# Approximate values from a learned model for materials that may not exist (not calculations)

Calculations on Be4N2BrCl (R-3m, #166) with ML-r2SCAN+rVV10 yield a hole effective mass m_h* of 1.21 m0.
With ML-r²SCAN, we obtain for Sr4CoSnGe8F6 (I-4m2) a plasma frequency of 2.06 eV.
With ML-r2SCAN+rVV10, we obtain for Y4CuS3 (P1, #1) a plasma frequency of 2.28 eV.
With ML-r²SCAN, we obtain for La3HfN4 (Pmn21) an E_form of -1.58 eV/atom.
With ML-r2SCAN+rVV10 with HSE06 band edges, we obtain for the cubic LaAlO3(110)/rhombohedral InF3(01-12) heterojunction a hole barrier from LaAlO3 into InF3 of 3.55 eV.
With ML-r²SCAN, we obtain for the (211) face of BaWRe2N6 (Amm2, #38) an energy of hydrogen adsorption with the regularized-restored SCAN (r²SCAN) functional of -1.31 eV.
Calculations on YMg3As3 (R-3, #148) with ML-HSEsol yield a static dielectric constant of 16.8.
With ML-r2SCAN+rVV10, we obtain for a neutral V_Se center in FePdAs3Se (P21, #4) (Se-rich chemical potentials) a formation energy of 2.56 eV.
Calculations on the LaSn3/O-terminated diamond(110) metal-semiconductor junction with ML-r2SCAN with HSE06 band edges (remark: this method failed a lab check) yield an n-SBH of 3.88 eV.
Calculations on amorphous AsS (atomic ratio As:S = 76:24) with ML-r2SCAN+D3 (remark: a learned potential made the glass) yield an E_form of 0.05 eV/atom.
With ML-r2SCAN+rVV10, we obtain for Fm-3m SrS(100) on C2/c Ba2ZnO3(001) (remark: this method failed a lab check) a work of separation (WoS) of 0.74 J/m².
Calculations on AlSb/In0.25Al0.75As0.25Sb0.75, coherently strained to (001)-oriented GaSb with ML-HSE06 + spin-orbit coupling (remark: this method failed a lab check) yield an electron barrier from AlSb into In0.25Al0.75As0.25Sb0.75 of -0.04 eV.
Calculations on C on As's site in Mg2Si2As3P (C2) with ML-DD-RSH-CAM (remark: further charges may be stable) yield an ε(0/-) − E_v of 0.13 eV.
Calculations on Al4Ga6Pb5O15F10 (P-1, #2) with ML-r²SCAN yield an electronic dielectric constant of 3.48.
Calculations on CuGe2Sb2 (R-3m, #166) with ML-r2SCAN+rVV10 yield an E_form of 0.13 eV/atom.
Calculations on a pair of Mo_P and P_Mo antisite defects in MoHg8P15 (P3m1, #156) (charge: 0) with ML-r2SCAN+rVV10 yield an E_f (close antisite pair) of 3.37 eV.
With an ML model of a dielectric-dependent hybrid + spin-orbit coupling, we obtain for Pb0.5Ba0.5HfO3/Ba0.5Pb0.5Hf0.5Ti0.5O3, coherently strained to (001)-oriented NdScO3 (remark: this method failed a lab check) a hole barrier from Ba0.5Pb0.5HfO3 into Ba0.5Pb0.5Hf0.5Ti0.5O3 of 0.02 eV.
With ML-PBEsol, we obtain for Ca7In3N2 (Cmmm, #65) an estimated band gap E_g of 0.00 eV.
With ML-r2SCAN+D3, we obtain for amorphous GaGeTeSe (atomic ratio Ga:Ge:Te:Se = 25:19:49:7) (remark: a learned potential made the glass) an estimated E_gap (excl. tail states) of 1.23 eV.
With ML-r2SCAN+rVV10, we obtain for tetragonal LuVO4(110) covered by tetragonal Ba2ZrO4(001) (remark: this method failed a lab check) a work of separation (WoS) of 0.65 J/m².
Calculations on tetragonal MnGa(001) covered by cubic KMgF3(110) with ML-r2SCAN+rVV10 (remark: this method failed a lab check) yield a work of separation (WoS) of 0.96 J/m².
With ML-r2SCAN+rVV10, we obtain for monolayer SnS2 on MoSi2(110) an unrelaxed work of separation W_sep of 2.64 J/m².
Calculations on Se on Zn's site in Cd3ZnSe4 (Pmn21) with ML-HSE06 (remark: further charges may be stable) yield an ε(+/0) − E_v of 0.45 eV.
With ML-r²SCAN, we obtain for AgSb2S4 (C2/c, #15) a compression modulus of 30.1 GPa.